Machine-learning estimates, not calculations

According to estimated HSE06 hybrid DFT, As on Mg's site next to interstitial Mn in MgO (Fm-3m) has a pair binding energy (energy cost of separating the pair) for EF = Ev + Eg/2 of 0.68 eV.

According to estimated HSE06 hybrid DFT, the complex formed by a molybdenum-for-indium substitution and chlorine in an interstitial position in cubic indium sesquioxide has a pair binding energy (energy cost of separating the pair) for (Mo_{In}–Cl_{i})^{••••} formed from Mo_{In}^{•••} + Cl_{i}^{•} of -0.96 eV.

According to estimated HSE06 hybrid DFT, silicon hopping between interstitial positions in θ-aluminium oxide (charge state -2) has a migration barrier of 0.99 eV.

At the surrogate HSE06 hybrid DFT level, the complex formed by a phosphorus-for-indium substitution and an yttrium-for-indium substitution in IGZO (P2/m) (ordered alloy structure) shows a pair binding energy (energy cost of separating the pair) for p-type limit, EF = Ev of 0.24 eV.

According to ML-HSE06 hybrid DFT, the complex formed by a calcium-for-silicon substitution and a silicon vacancy defect in alpha-quartz silicon dioxide has a pair binding energy (energy cost of separating the pair) for (Ca_{Si}–Vac_{Si})′ formed from Ca_{Si}′ + Vac_{Si}^{×} of 3.53 eV.

At the ML-predicted HSE06 hybrid DFT level, Ni migration by the interstitial mechanism in Ga2O3 (C2/m) (β-phase, charge 0) shows a migration barrier of 0.36 eV.

At the ML-HSE06 hybrid DFT level, the complex formed by a selenium-for-fluorine substitution and a calcium vacancy defect in alpha-calcium fluoride (remark: shallow levels aren't counted) shows a (+2/+1) double donor level below the conduction band of 7.67 eV.

At the ML-estimated HSE06 hybrid DFT level, the complex formed by a germanium-for-gallium substitution and a manganese-for-gallium substitution in hexagonal gallium(III) nitride shows a pair binding energy (energy cost of separating the pair) for n-type limit, EF = Ec of 0.52 eV.

At the ML-predicted HSE06 hybrid DFT level, interstitial Be next to interstitial N in C (Fd-3m) shows a pair binding energy (energy cost of separating the pair) for n-type limit, EF = Ec of 2.4 eV.

According to estimated HSE06 hybrid DFT, the complex formed by an iodine-for-silicon substitution and an oxygen-for-carbon substitution in 4H-silicon carbide has a pair binding energy (energy cost of separating the pair) for (I_{Si}–O_{C})^{×} formed from I_{Si}^{×} + O_{C}^{×} of 3.12 eV.

According to ML-estimated HSE06 hybrid DFT, the complex formed by a hafnium-for-titanium substitution and a nitrogen-for-oxygen substitution in rutile titania has a pair binding energy (energy cost of separating the pair) for neutral pair from neutral constituents of -0.16 eV.

According to ML-predicted HSE06 hybrid DFT, Al on Cu's site next to K on Cu's site in Cu2O (Pn-3m) (remark: shallow levels aren't counted) has a (+2/+1) double donor level below the conduction band of 1.04 eV.